amorphous SiO<sub>2</sub>/HfO<sub>2</sub> gate stack with 75% Ce–25% Hg oxide dipole layer by ML-r2SCAN (remark: a learned potential made the glass; this method failed a lab check; the HfO2 is largely crystalline) -> change in threshold voltage -0.56 V
amorphous SiO<sub>2</sub>/HfO<sub>2</sub> gate stack with 75% Te–25% Nb oxide dipole layer by ML-r2SCAN (remark: a learned potential made the glass; this method failed a lab check; the HfO2 is largely crystalline) -> change in threshold voltage -0.80 V